RbK2ScAs2O8 (space group P3, #143) / ML-DFT-r2SCAN / r2SCAN gap without SOC 4.73 eV
C15H9BrClF4IO3 (space group P-1) / ML-DFT-r2SCAN / r2SCAN gap without SOC 3.15 eV
TlF4 (space group C2/m) / ML-DFT-r2SCAN / r2SCAN gap without SOC 2.61 eV
InAg3Hg3Ge3Se7S2 (space group P-1, #2) / ML-DFT-r2SCAN / r2SCAN gap without SOC 0.95 eV